ML estimates for known or invented materials

monoclinic TaSb₂(201̄)/cubic CsPbCl₃(100) interface / ML-r2SCAN+rVV10 (remark: this method failed a lab check) / work of separation W_sep 0.4 J m⁻²